Machine-learning estimates, not calculations

Task: estimate the ML-estimated hybrid DFT (HSE06) result for Cl on N's site next to Nb on B's site in h-BN (space group P63/mmc).
Answer: binding energy (positive if they attract) (Cl_N(+1) + Nb_B(0) → Cl_N–Nb_B(+1)) 2.63 eV

Task: estimate the estimated hybrid DFT (HSE06) result for the Ag_In–Ca_In pair in bixbyite indium oxide.
Answer: binding energy (positive if they attract) (Ag_In(+1) + Ca_In(0) → Ag_In–Ca_In(+1)) 0.85 eV

Q: What does ML-estimated hybrid DFT (HSE06) give for Ti on Hf's site next to interstitial Hf in monoclinic HfO2 (space group P21/c)?
A: The binding energy (positive if they attract) (Ti_Hf(-1) + Hf_i(-1) → Ti_Hf–Hf_i(-2)) is 1.17 eV.

Task: estimate the estimated DFT (r2SCAN) result for V_As-mediated Cl_As diffusion in zinc blende gallium arsenide (space group F4̄3m, No. 216) (1+ charge state).
Answer: migration barrier 2.59 eV

Q: What does ML-hybrid DFT (HSE06) give for K on Ga's site next to P on O's site in beta-Ga2O3 (space group C2/m) (remark: shallow levels aren't counted)?
A: The transition level above valence band (+1/-1) is 2.88 eV.

Task: estimate the ML-hybrid DFT (HSE06) result for the Sr_Si–Ta_Si pair in sinoite (disilicon dinitride oxide).
Answer: binding energy (positive if they attract) (between neutral defects) 3.89 eV

Q: What does ML-estimated hybrid DFT (HSE06) give for the La_Ge–Na_Ge pair in tetragonal germanium dioxide (remark: shallow levels aren't counted)?
A: The transition level above valence band (0/-1) is 0.99 eV.

Task: estimate the ML-estimated hybrid DFT (HSE06) result for the Te_Ge–Niᵢ pair in diamond-cubic germanium.
Answer: binding energy (positive if they attract) (Te_Ge(+2) + Ni_i(0) → Te_Ge–Ni_i(+2)) -0.08 eV

Q: What does estimated hybrid DFT (HSE06) give for the Sc_Mg–Beᵢ pair in periclase (magnesium oxide)?
A: The binding energy (positive if they attract) (between neutral defects) is 0.72 eV.

Task: estimate the ML-predicted hybrid DFT (HSE06) result for the Sn_Ti–V_Ti pair in rutile titanium dioxide (remark: shallow levels aren't counted).
Answer: transition level above valence band (0/-4) 1.09 eV

Task: estimate the ML-predicted hybrid DFT (HSE06) result for Ag on Si's site next to Ge on Si's site in diamond cubic Si (space group Fd-3m).
Answer: binding energy (positive if they attract) (Fermi level at the conduction band's bottom) 0.09 eV

Task: estimate the estimated hybrid DFT (HSE06) result for Sb on Zn's site next to a vacancy of S in zinc-blende ZnS (space group F-43m) (remark: shallow levels aren't counted).
Answer: transition level above valence band (0/-1) 2.31 eV

Task: estimate the ML-estimated hybrid DFT (HSE06) result for the La_Hf–Y_Hf pair in hafnon (hafnium silicate).
Answer: binding energy (positive if they attract) (La_Hf(-1) + Y_Hf(-1) → La_Hf–Y_Hf(-2)) -0.32 eV

Task: estimate the ML-estimated hybrid DFT (HSE06) result for Fe on Al's site next to Mg on Al's site in wurtzite AlN (space group P63mc) (remark: shallow levels aren't counted).
Answer: transition level above valence band (-1/-2) 3.98 eV

Task: estimate the surrogate hybrid DFT (HSE06) result for Cd on Ga's site next to Zn on Ga's site in wurtzite GaN (space group P63mc).
Answer: binding energy (positive if they attract) (Cd_Ga(0) + Zn_Ga(0) → Cd_Ga–Zn_Ga(0)) 0.36 eV

Task: estimate the estimated hybrid DFT (HSE06) result for the Be_Si–Fe_Si pair in α-quartz silica.
Answer: binding energy (positive if they attract) (Be_Si(0) + Fe_Si(0) → Be_Si–Fe_Si(0)) 1.46 eV

Q: What does ML-hybrid DFT (HSE06) give for the Fe_Si–P_Si pair in beta-silicon nitride (remark: shallow levels aren't counted)?
A: The transition level above valence band (-3/-5) is 5.7 eV.

Task: estimate the ML-estimated hybrid DFT (HSE06) result for the Bi_Ge–Pd_Si pair in zinc blende SiGe (space group F4̄3m, No. 216) (ordered alloy structure).
Answer: binding energy (positive if they attract) (Bi_Ge(+1) + Pd_Si(-1) → Bi_Ge–Pd_Si(0)) 0.55 eV

Q: What does ML-hybrid DFT (HSE06) give for the B_C–Te_Si pair in 4H-silicon carbide (space group P6₃mc, No. 186)?
A: The binding energy (positive if they attract) (Fermi level at the valence band's top) is 1.18 eV.

Task: estimate the estimated DFT (r2SCAN) result for diffusion of interstitial Pd in zircon-type ZrSiO₄ (space group I4₁/amd, No. 141) (neutral charge state).
Answer: migration barrier 0.12 eV

Task: estimate the estimated hybrid DFT (HSE06) result for diffusion of interstitial vanadium in bulk 2H-tungsten disulfide (space group P6₃/mmc, No. 194) (2+ charge state).
Answer: migration barrier 1.5 eV

Q: What does ML-hybrid DFT (HSE06) give for the Ge_Zn–Fᵢ pair in sphalerite zinc selenide?
A: The binding energy (positive if they attract) (Fermi level at mid-gap) is 1 eV.

Task: estimate the ML-hybrid DFT (HSE06) result for Mg on Zr's site next to a vacancy of Zr in monoclinic ZrO2 (space group P21/c) (remark: shallow levels aren't counted).
Answer: transition level above valence band (0/-2) 1.63 eV

Q: What does estimated hybrid DFT (HSE06) give for the Y_In–V_In pair in IGZO (space group P2/m, No. 10) (ordered alloy structure)?
A: The binding energy (positive if they attract) (Fermi level at mid-gap) is 0.19 eV.

Task: estimate the ML-predicted hybrid DFT (HSE06) result for Hf migration by the interstitial mechanism in C (space group Fd-3m) (diamond-cubic, charge +4).
Answer: migration barrier 2.62 eV

Task: estimate the ML-DFT (r2SCAN) result for V_N-mediated Ru_N diffusion in rock salt titanium nitride (space group Fm3̄m, No. 225).
Answer: migration barrier 3.78 eV

Task: estimate the ML-predicted DFT (r2SCAN) result for diffusion of interstitial Si in zinc blende aluminum arsenide (space group F4̄3m, No. 216) (2+ charge state).
Answer: migration barrier 1.05 eV

Q: What does estimated hybrid DFT (HSE06) give for the P_S–Si_Mo pair in 2H-molybdenum disulfide (remark: shallow levels aren't counted)?
A: The transition level above valence band (-1/-2) is 0.92 eV.

Q: What does estimated hybrid DFT (HSE06) give for the Mn_B–V_As pair in cubic boron arsenide (space group F4̄3m, No. 216)?
A: The binding energy (positive if they attract) (Mn_B(0) + v_As(-1) → Mn_B–v_As(-1)) is 2.01 eV.

Q: What does estimated hybrid DFT (HSE06) give for Ga on Hf's site next to S on O's site in HfZrO4 (space group Pc) (an ordered alloy)?
A: The binding energy (positive if they attract) (between neutral defects) is 2.07 eV.

Q: What does surrogate hybrid DFT (HSE06) give for diffusion of interstitial Se in ordered zinc blende GaInAs₂ (space group P4̄m2, No. 115) (neutral charge state)?
A: The migration barrier is 0.68 eV.

Q: What does ML-estimated hybrid DFT (HSE06) give for diffusion of interstitial Fe in zinc blende ZnTe (space group F4̄3m, No. 216) (2+ charge state)?
A: The migration barrier is 0.69 eV.